* Ca6PbZr(BO3)6 in R-3, #148: ML-r2SCAN+rVV10 cohesive energy per atom 6.51 eV atom⁻¹
* LaYAl5BRu2Pt2 in Pm, #6: ML-DFT-r2SCAN cohesive energy per atom 5.59 eV atom⁻¹
* Ca3Y2Zr3Re4 in C2/m: ML-DFT-r2SCAN cohesive energy per atom 5.29 eV atom⁻¹
* Hg2GeTe4 in I-4, #82: ML-r2SCAN+rVV10 cohesive energy per atom 2.37 eV atom⁻¹
* C9H8ClMgN3O3 in Cc, #9: ML-r2SCAN+rVV10 cohesive energy per atom 5.02 eV atom⁻¹
* TiCu4Mg in Pmmm, #47: ML-DFT-r2SCAN cohesive energy per atom 3.75 eV atom⁻¹
* Bi4Sb2S3 in P3m1: ML-r2SCAN+rVV10 cohesive energy per atom 2.97 eV atom⁻¹
* Ca3Zn4Si3 in C2/m: ML-DFT-r2SCAN cohesive energy per atom 3.02 eV atom⁻¹
* Ca2Ir3RhSi4 in P-4m2: ML-DFT-r2SCAN cohesive energy per atom 5.96 eV atom⁻¹
* V8Si in Fmmm, #69: ML-DFT-r2SCAN cohesive energy per atom 4.86 eV atom⁻¹
* TlGaTi4O10 in I4/m: ML-DFT-r2SCAN cohesive energy per atom 6.18 eV atom⁻¹
* Ba2AsYTe7 in Imm2: ML-r2SCAN+rVV10 cohesive energy per atom 3.81 eV atom⁻¹
* Y3GaSn2 in Pnma, #62: ML-DFT-r2SCAN cohesive energy per atom 4.42 eV atom⁻¹
* PdGe12Si16Cu3 in P1, #1: ML-DFT-r2SCAN cohesive energy per atom 4.20 eV atom⁻¹
* CaIn2As2 in P63/mmc, #194: ML-DFT-r2SCAN cohesive energy per atom 3.31 eV atom⁻¹
* Y2RuIrGe2 in Pmc21, #26: ML-DFT-r2SCAN cohesive energy per atom 5.81 eV atom⁻¹
* V2HfGa3 in Cmmm, #65: ML-DFT-r2SCAN cohesive energy per atom 4.41 eV atom⁻¹
* Zr2Ni12P7 in P-6: ML-DFT-r2SCAN cohesive energy per atom 5.07 eV atom⁻¹
* Zr10Zn19Cu3Pt6 in C2/m, #12: ML-DFT-r2SCAN cohesive energy per atom 3.99 eV atom⁻¹
* Ca2BiO2Cl2F in Imma, #74: ML-r2SCAN+rVV10 cohesive energy per atom 4.72 eV atom⁻¹
* Mg7Al2Se10S in Cmcm, #63: ML-r2SCAN+rVV10 cohesive energy per atom 3.77 eV atom⁻¹
* LiZrGaC2 in P2/m: ML-DFT-r2SCAN cohesive energy per atom 5.38 eV atom⁻¹
* YMo2O4 in Pca21, #29: ML-DFT-r2SCAN cohesive energy per atom 6.34 eV atom⁻¹
* YScRu4Au2O12 in P63/mmc: ML-DFT-r2SCAN cohesive energy per atom 5.25 eV atom⁻¹
* LaTcMnV2 in I-4m2: ML-DFT-r2SCAN cohesive energy per atom 4.61 eV atom⁻¹
* Sc2VRe3 in Ibca, #73: ML-DFT-r2SCAN cohesive energy per atom 6.33 eV atom⁻¹
* Cu12Ir3Al in P4/mmm, #123: ML-DFT-r2SCAN cohesive energy per atom 4.52 eV atom⁻¹
* NiY2Bi20Cu12O24Se10 in Pmm2, #25: ML-r2SCAN+rVV10 cohesive energy per atom 4.13 eV atom⁻¹
* AgPd2IrSe6 in P-31m, #162: ML-r2SCAN+rVV10 cohesive energy per atom 3.84 eV atom⁻¹
* NaAlGe3 in R-3m, #166: ML-DFT-r2SCAN cohesive energy per atom 3.40 eV atom⁻¹
* YSr4Se6 in Cmcm, #63: ML-DFT-r2SCAN cohesive energy per atom 4.55 eV atom⁻¹
* Sr2Nb2GeP in P-6m2: ML-DFT-r2SCAN cohesive energy per atom 4.57 eV atom⁻¹